cubic gallium phosphide (110) on tetragonal strontium hydride bromide (001) by ML-r2SCAN+rVV10 with HSE06 band edges -> hole barrier from the film into the substrate 1.17 eV
R-3c InF3(10-14) on P-3m1 MgBr2(0001) by ML-r2SCAN+rVV10 with HSE06 band edges -> hole barrier from the film into the substrate -3.06 eV
tetragonal copper zinc germanium sulfide (110) on cubic cadmium telluride (110) by ML-r2SCAN+rVV10 with HSE06 band edges -> hole barrier from the film into the substrate -0.22 eV
P-4m2 InGaAs2(001) [zincblende (100)] on I41/a SrWO4(001) by ML-r2SCAN+rVV10 with HSE06 band edges -> hole barrier from the film into the substrate 4.66 eV
titanium dioxide (112) (I41/amd) on perovskite yttrium scandate (110) by ML-r2SCAN+rVV10 with HSE06 band edges -> hole barrier from the film into the substrate -0.36 eV
zinc-blende beryllium telluride (100) on tetragonal copper zinc germanium selenide (001) by ML-r2SCAN+rVV10 with HSE06 band edges -> hole barrier from the film into the substrate 0.62 eV
trigonal praseodymium(III) oxide (0001) on silica (101) (P41212) by ML-r2SCAN+rVV10 with HSE06 band edges (remark: 4f levels left out) -> hole barrier from the film into the substrate 1.74 eV
monoclinic yttrium oxyorthogermanate (20-1) on monoclinic gallium oxide (100) by ML-r2SCAN+rVV10 with HSE06 band edges -> hole barrier from the film into the substrate 0.21 eV
R-3m LaCuO2(01-12) on R-3c InF3(01-12) by ML-r2SCAN+rVV10 with HSE06 band edges -> hole barrier from the film into the substrate 4.57 eV
cubic Cu3VS4 (110) on rhombohedral RbDyO2 (10-14) by ML-r2SCAN+rVV10 with HSE06 band edges (remark: 4f levels left out) -> hole barrier from the film into the substrate 0.96 eV
cubic sodium chloride (110) on cubic silicon (110) by ML-r2SCAN+rVV10 with HSE06 band edges -> hole barrier from the film into the substrate -4.31 eV
rhombohedral sodium yttrium sulfide (10-14) on cubic zinc sulfide (110) by ML-r2SCAN+rVV10 with HSE06 band edges -> hole barrier from the film into the substrate -0.32 eV
tetragonal AlGaAs2 (100) [zincblende (110)] on hexagonal lead iodide (0001) [4H polytype] by ML-r2SCAN+rVV10 with HSE06 band edges -> hole barrier from the film into the substrate 1.29 eV
cubic gallium arsenide (110) on P2AsS2 (20-1) (C2/m) by ML-r2SCAN+rVV10 with HSE06 band edges -> hole barrier from the film into the substrate -0.12 eV
monoclinic lead sesquioxide (10-1) on orthorhombic molybdenum trioxide (100) by ML-r2SCAN+rVV10 with HSE06 band edges -> hole barrier from the film into the substrate 2.04 eV
titanium dioxide (112) (I41/amd) on monoclinic gallium oxide (100) by ML-r2SCAN+rVV10 with HSE06 band edges -> hole barrier from the film into the substrate -0.30 eV
P63mc GaN(0001)A on Fm-3m BaF2(111) by ML-r2SCAN+rVV10 with HSE06 band edges -> hole barrier from the film into the substrate 3.51 eV
R3m Ga3PO7(11-20) on P42/nmc ZrO2(001) by ML-r2SCAN+rVV10 with HSE06 band edges -> hole barrier from the film into the substrate -0.05 eV
cubic strontium telluride (100) on tetragonal hafnium oxide (001), fit 3 by ML-r2SCAN+rVV10 with HSE06 band edges -> hole barrier from the film into the substrate 3.93 eV
c-BN (110) on α-B6O (10-11), fit 2 by ML-r2SCAN+rVV10 with HSE06 band edges -> hole barrier from the film into the substrate -1.38 eV
cubic carbon (111) on hexagonal gallium nitride (10-10), fit 2 by ML-r2SCAN+rVV10 with HSE06 band edges -> hole barrier from the film into the substrate 0.83 eV
orthorhombic zinc germanium nitride (120) on cubic scandium nitride (100) by ML-r2SCAN+rVV10 with HSE06 band edges -> hole barrier from the film into the substrate -1.21 eV
rock-salt lithium iodide (100) on rhombohedral zinc metatitanate (0001) by ML-r2SCAN+rVV10 with HSE06 band edges -> hole barrier from the film into the substrate 1.76 eV
Pbca HfO2(011) on Pcca BiGaO3(001) by ML-r2SCAN+rVV10 with HSE06 band edges -> hole barrier from the film into the substrate -1.00 eV